Formula; Space group; Theory; ħω_p [eV]
La2GaAg; P4/mmm, no. 123; ML-r²SCAN; 3.69
Y9Mg4Cu3Pd3; Fmmm; ML-r²SCAN; 2.71
Cd8AgIn2; Ama2, no. 40; ML-r²SCAN; 6.41
HfNb2Ga; P4/mmm, no. 123; ML-r²SCAN; 4.72
CrIr2; P3_221, no. 154; ML-r²SCAN; 2.90
Pd3Cu2Ag2; C2/m; ML-r²SCAN; 5.58
MoPdPt; Pmmn, no. 59; ML-r²SCAN; 5.63
K2PtSn; P2_1/m, no. 11; ML-r²SCAN; 2.23